Neural-network predictions for materials that may not exist.

| Formula | Symmetry | Functional | RI at 589 nm |
|---|---|---|---|
| C5H4BrNO3 | Pna2_1 | ML-r²SCAN+rVV10 shifted to the HSE06 gap | 1.94 |
| Li4CdWO6 | C2 | ML-r²SCAN shifted to the HSE06 gap | 2.08 |
| Ba5As3O | I4/mcm | ML-r²SCAN shifted to the HSE06 gap | 3.35 |
| Fr2CdTa2O7 | I4/mmm | ML-r²SCAN shifted to the HSE06 gap | 2.09 |
| In32AsP31 | P-43m | ML-r²SCAN+rVV10 shifted to the HSE06 gap | 3.37 |
| SrSiN2 | P2_1/c | ML-r²SCAN shifted to the HSE06 gap | 2.11 |
| MnPdPb4F16 | P21 | ML-r²SCAN+U+rVV10 shifted to the HSE06 gap | 1.87 |
| Y6IrBr10 | R3c | ML-r²SCAN+rVV10 shifted to the HSE06 gap | 2.31 |
| PaVHg2Cl12 | P-31m | ML-r²SCAN+U+rVV10 shifted to the HSE06 gap | 1.95 |
| TaSbO4 | I4_1/amd | ML-r²SCAN+rVV10 shifted to the HSE06 gap | 2.48 |
| C14H9ClBr2O2 | P2_1 | ML-r²SCAN+rVV10 shifted to the HSE06 gap | 1.92 |
| La3CuGa2O9 | P-3m1 | ML-r²SCAN shifted to the HSE06 gap | 2.74 |
| KRbCdF4 | I4mm | ML-r²SCAN shifted to the HSE06 gap | 1.45 |
| K2CaPuO6 | Fm-3m | ML-r²SCAN shifted to the HSE06 gap | 2.15 |
| Ba7In4HfTa4O24 | R3m | ML-r²SCAN shifted to the HSE06 gap | 2.15 |
| dibromogermane | C2/m | ML-r²SCAN shifted to the HSE06 gap + SOC | 2.32 |
| Co3O2F4 | P-1 | ML-r²SCAN+U shifted to the HSE06 gap | 2.55 |
| Tl6CdCl2Br6 | Fm-3m | ML-r²SCAN shifted to the HSE06 gap + SOC | 2.24 |
| NiPdCl6 | P-31c | ML-r²SCAN+U+rVV10 shifted to the HSE06 gap | 2.71 |
| VSb3O7 | P-1 | ML-r²SCAN+rVV10 shifted to the HSE06 gap | 2.21 |
| SrHfI6 | C2/m | ML-r²SCAN+rVV10 shifted to the HSE06 gap | 2.28 |
| Sc2AlGaSi2S5O5 | P1 | ML-r²SCAN shifted to the HSE06 gap | 2.15 |
| CsAgTiF6 | P312 | ML-r²SCAN shifted to the HSE06 gap | 1.50 |
| Sn4SeS3O12 | Pnma | ML-r²SCAN shifted to the HSE06 gap + SOC | 2.04 |
| Bi2RuO5 | P21/c | ML-r²SCAN shifted to the HSE06 gap | 2.98 |
| SrCoF6 | C2/m | ML-r²SCAN+U shifted to the HSE06 gap | 1.80 |
| TaPuO6 | I4/mmm | ML-r²SCAN shifted to the HSE06 gap | 2.45 |
| KGaSr2F8 | P-1 | ML-r²SCAN shifted to the HSE06 gap | 1.44 |
| Mn18H22N4S4 | P-1 | ML-r²SCAN+rVV10 shifted to the HSE06 gap | 2.83 |
| double perovskite Nd2MgIrO6 | - | ML-r²SCAN shifted to the HSE06 gap | 1.84 |
| Sr8Pm2Ta4GeO23 | P1 | ML-r²SCAN shifted to the HSE06 gap | 2.01 |
| zinc sulfate | I-4 | ML-r²SCAN shifted to the HSE06 gap | 1.51 |